Ge/In0.0625Al0.9375As0.4375Sb0.5625 on In0.5625Ga0.4375As(110); ML-HSE06 + spin-orbit coupling (remark: this method failed a lab check); band offset CBM(In0.0625Al0.9375As0.4375Sb0.5625) − CBM(Ge): 0.74 eV
In0.5Ga0.5As0.5Sb0.5/AlAs on GaAs(110); ML-HSE06 + spin-orbit coupling (remark: this method failed a lab check); band offset CBM(AlAs) − CBM(In0.5Ga0.5As0.5Sb0.5): 0.39 eV